Neural-network predictions for real and hypothetical materials (not calculations):

Cu(111) with a Sn(110) overlayer, coincidence cell 2
functional: ML-r²SCAN+rVV10
remark: this method failed a lab check
separation work: 2.14 J m-2